formula	functional	remark	electron barrier [eV]
TaIr/diamond(111) Schottky contact	ML-r2SCAN with HSE06 band edges	this method failed a lab check	4.23